Surrogate-model predictions for real and hypothetical materials.

ML-r²SCAN predicts that an amorphous SiO2/HfO2 gate stack with 50% Lu–50% Yb oxide dipole layer (remark: a learned potential made the glass; this method failed a lab check; the HfO2 is largely crystalline) has a shift in threshold voltage of -0.262 V.
ML-r²SCAN predicts that a (11-2) slab of LaAgTa2O7 (lanthanum silver tantalum oxide) [#8] has a surface energy γ of 1.06 J m⁻².
ML-HSE06 gives Hf6PtAl2 intermetallic [#189] a predicted electronic band gap of 0.00 eV.
ML-r²SCAN predicts that Sc3Ru3InSi8 (scandium ruthenium indium silicide) [#221] has a B0 of 149 GPa.
ML-r²SCAN gives Ca4Pt3 intermetallic [#220] a predicted electronic band gap of 0.00 eV.
ML-HSE06 predicts that a (010) slab of BaMgTe2O7 [#40] (from the bulk band edges) has an ionisation energy of 6.01 eV.
ML-r²SCAN predicts that the (001) surface of C4H12Si [P-1] has an ionisation energy of 5.79 eV.
ML-r²SCAN gives a-ZrO2 with a Zr3Ti overlayer (remark: a learned potential made the glass) an ideal work of separation with unrelaxed surfaces of 4.36 J m⁻².
ML-r²SCAN predicts that WReCo2 intermetallic [#187] has a B0 of 296 GPa.
ML-r²SCAN predicts that K2OsCdH6 [P-3m1] has a predicted electronic band gap of 2.41 eV.
ML-r²SCAN gives a-Al2O3 with a Pd3Ni overlayer (remark: a learned potential made the glass; this method failed a lab check) an EWF of 4.95 eV.
ML-r2SCAN+rVV10 gives a film of CuPd(110) on W-ended tungsten carbide-type WC(0001) (remark: this method failed a lab check) a reversible work per unit area to separate the interface into two free surfaces of 4.67 J m⁻².
ML-r2SCAN+rVV10 predicts that a-B15C66H19 (at.%, ρ = 2.076 g/cm³) (remark: a learned potential made the glass) has an energy of formation of 0.33 eV per atom.
ML-r2SCAN+rVV10 predicts that SrLa2AlO (strontium lanthanum aluminum oxide) [#123] has a predicted electronic band gap of 0.00 eV.
ML-r²SCAN predicts that Li3AgBr4O8F8 [#8] has a formation energy from the elements of -0.98 eV per atom.
ML-r2SCAN+rVV10 with HSE06 band edges predicts that the Y(10-10)/ML MoSSe (S side down) contact (remark: this method failed a lab check) has an n-type Schottky barrier of 0.73 eV.